# Neural-network predictions for known or invented materials (not simulated directly)

Within ML-r²SCAN, a dilute Mo impurity in gold is found to have a solution energy E_sol (elemental solute reference) of 1.35 eV.

CuMo2W2N5 (P3) was studied in ML-GGA-PBEsol, where its shear modulus equals 163 GPa.

non-crystalline Si23.72Sr9.85Zr2.19P0.73O63.5 was studied in ML-r2SCAN+rVV10 (remark: a learned potential made the glass), where its ΔE_form equals -3.13 eV per atom.

Antisite Tl on the Zn sublattice in TlCuZn14S16 (P-4m2) was studied in ML-r2SCAN+rVV10 with HSE06 band edges (remark: further charges may be stable), where its E(+/0) - E_VBM equals 1.28 eV.